These calculated values have been blurred a little, so none is exact

| Compound | System | Theory | Remark | Result |
|---|---|---|---|---|
| monoclinic HfO2 | interstitial Li atom adjacent to the Hf vacancy | approximate HSE06 | the host may rearrange around v_Hf–Li_i(+2); a lower state of v_Hf–Li_i(+2) may be missing; the host may rearrange around v_Hf–Li_i(+1) | +2/+1 charge-state transition energy above the VBM 0.61 eV |
| α-Al2O3 | single Mg atom replacing Al in the first coordination shell of a single O vacancy | approximate HSE06 | - | transition level for +1/0 relative to the VBM 4.26 eV |
| 4H-SiC | S on C's site next to Si on C's site | approximate HSE06 | - | transition level above valence band (+2/+1) 3.22 eV |